Estimated by a model fitted to DFT

- monoclinic HfO2 (space group P21/c), Nb_Hf-Cr_i pair: ML-estimated HSE06 binding energy of the pair in charge state -1 0.59 eV
- wurtzite AlN, nearest-neighbor pair of Ga on the Al site and Fe substituting for Al: ML-predicted HSE06 (remark: shallow levels aren't counted) +1/0 thermodynamic level below the CBM 5.16 eV
- 3C-SiC (space group F-43m), Be at a Si site paired with Ca on the Si site: estimated HSE06 complex binding energy, Be_Si(0) + Ca_Si(+1) → Be_Si–Ca_Si(+1) 1.3 eV
- α-Al2O3, nearest-neighbor pair of a Cr_i interstitial and a Lu atom occupying an Al site: ML-predicted HSE06 (remark: shallow levels aren't counted) E(+1/0) − E_VBM 5.16 eV
- wurtzite GaN, complex of the Ga interstitial and a single Ni interstitial at nearest-neighbour separation: surrogate HSE06 binding energy (positive if they attract) (Ga_i(+3) + Ni_i(+1) → Ga_i–Ni_i(+4)) -1.31 eV
- monoclinic ZrO2, Ga on Zr's site next to interstitial N: ML-HSE06 (remark: shallow levels aren't counted) thermodynamic charge transition level (-2/-3) from the valence band 3.87 eV